According to ML-r2SCAN+U and HSE06, orthorhombic CuZn3O4 (Cmmm, no. 65) has a high-frequency dielectric constant of 4.70.
At the ML-r²SCAN level, trigonal actinium oxide (Ac2O3) (P-3m1, no. 164) shows an ion-clamped dielectric constant (r²SCAN) of 4.23.
At the ML-r²SCAN level, CaAs2O6 (R-3) shows an ion-clamped dielectric constant (r²SCAN) of 3.33.
At the ML-r²SCAN level, Na6ZnCdB10O20 (P21/c) shows a high-frequency dielectric constant of 2.47.
At the ML-r2SCAN and r2SCAN+rVV10 level, hexagonal actinium chloride (AcCl3) (P63/m, no. 176) shows a high-frequency dielectric constant of 3.26.
According to ML-HSE06, on the structure from r2SCAN, triclinic Ca2Zr3O8 (P-1, no. 2) has an ε∞ (HSE06) of 3.64.
At the ML-r²SCAN level, rhombohedral Mg3In2S6 (R3, no. 146) shows an ion-clamped dielectric constant (r²SCAN) of 4.48.
At the ML-HSE06 level, tetragonal LiMn2V8O13 (I-4, no. 82) shows a high-frequency dielectric constant of 5.44.
At the ML-r2SCAN and r2SCAN+rVV10 level, Ba3Te2Se (P-3m1) shows a high-frequency dielectric constant of 5.19.
At the ML-HSE06 level, orthorhombic AlAsS4 (P222, no. 16) shows a high-frequency dielectric constant of 3.99.
At the ML-r²SCAN level, trigonal Tm2MnGeTe3S3 (P3221, no. 154) shows an ion-clamped dielectric constant (r²SCAN) of 8.7.
At the ML-HSE06 level, V9Fe2Ag3B4O36 (P-1) shows a high-frequency dielectric constant of 5.30.
At the ML-r²SCAN level, NaMg3SnS3 (Pban) shows an ion-clamped dielectric constant (r²SCAN) of 5.75.
According to ML-r2SCAN+U and HSE06, trigonal AgKPdF6 (P312, no. 149) has a high-frequency dielectric constant of 2.65.
At the ML-HSE06, on the structure from r2SCAN+U level, Zr3Al10Ir2O24 (P-3c1) shows a high-frequency dielectric constant of 4.02.
At the ML-r²SCAN level, FrCeIn4I8 (P1) shows an ion-clamped dielectric constant (r²SCAN) of 5.16.